{"compound": "MgRuP", "space_group": "P-62m", "method": "ML-r2SCAN meta-GGA", "reflectance (dip in reflectance) [%]": 39.4}
{"compound": "CaLaCuAl", "space_group": "R-3m", "method": "ML-r2SCAN meta-GGA", "reflectance (dip in reflectance) [%]": 51.9}
{"compound": "La4HgTe2S", "space_group": "P2/m", "method": "ML-r²SCAN+rVV10", "reflectance (dip in reflectance) [%]": 20.6}
{"compound": "YFePtGa", "space_group": "F-43m", "method": "ML-r2SCAN meta-GGA", "reflectance (dip in reflectance) [%]": 40.7}
{"compound": "Cu2HfIn", "space_group": "P1", "method": "ML-r2SCAN meta-GGA", "reflectance (dip in reflectance) [%]": 45.7}
{"compound": "Hf4MoIn3", "space_group": "P4/mmm", "method": "ML-r2SCAN meta-GGA", "reflectance (dip in reflectance) [%]": 49.7}
{"compound": "AgNb2Se4", "space_group": "Pm", "method": "ML-r²SCAN+rVV10", "reflectance (dip in reflectance) [%]": 32.4}
{"compound": "SrCu9Au4", "space_group": "I4/mcm", "method": "ML-r2SCAN meta-GGA", "reflectance (dip in reflectance) [%]": 53.6}
{"compound": "Na2Y6Mg2Al3Au2", "space_group": "P-3m1", "method": "ML-r2SCAN meta-GGA", "reflectance (dip in reflectance) [%]": 48.7}
{"compound": "SrSb2Al5", "space_group": "Immm", "method": "ML-r2SCAN meta-GGA", "reflectance (dip in reflectance) [%]": 55.9}
{"compound": "Mg3Sc4Ge2Pd4N2", "space_group": "P-62m", "method": "ML-r2SCAN meta-GGA", "reflectance (dip in reflectance) [%]": 36.9}
{"compound": "MgZrRhZn", "space_group": "F-43m", "method": "ML-r2SCAN meta-GGA", "reflectance (dip in reflectance) [%]": 39.8}
{"compound": "Sr13Ca3", "space_group": "Amm2", "method": "ML-r2SCAN meta-GGA", "reflectance (dip in reflectance) [%]": 54.7}
{"compound": "CaAg2Al", "space_group": "Pnma", "method": "ML-r2SCAN meta-GGA", "reflectance (dip in reflectance) [%]": 62.1}
{"compound": "Ca2NiSn3", "space_group": "Fmmm", "method": "ML-r2SCAN meta-GGA", "reflectance (dip in reflectance) [%]": 41.1}
{"compound": "Y3TeSe2", "space_group": "P-3m1", "method": "ML-r²SCAN+rVV10", "reflectance (dip in reflectance) [%]": 7.9}
{"compound": "Ca2NiRh3Mg4", "space_group": "P-4m2", "method": "ML-r2SCAN meta-GGA", "reflectance (dip in reflectance) [%]": 52.3}
{"compound": "YTi4N6", "space_group": "Cmcm", "method": "ML-r2SCAN meta-GGA", "reflectance (dip in reflectance) [%]": 23.1}
{"compound": "Rh4Zn5Ge", "space_group": "C2/m", "method": "ML-r2SCAN meta-GGA", "reflectance (dip in reflectance) [%]": 47.1}
{"compound": "NiCo3N2", "space_group": "Imm2", "method": "ML-r2SCAN meta-GGA", "reflectance (dip in reflectance) [%]": 50.4}
{"compound": "Y3Pt2Ge3", "space_group": "Cmcm", "method": "ML-r2SCAN meta-GGA", "reflectance (dip in reflectance) [%]": 41.4}
{"compound": "In2Ge3Zn", "space_group": "P63/mmc", "method": "ML-r2SCAN meta-GGA", "reflectance (dip in reflectance) [%]": 62.6}
{"compound": "Ti4BaC2P", "space_group": "R-3m", "method": "ML-r2SCAN meta-GGA", "reflectance (dip in reflectance) [%]": 36.6}
{"compound": "CaNiZn6", "space_group": "P4/mmm", "method": "ML-r2SCAN meta-GGA", "reflectance (dip in reflectance) [%]": 62.8}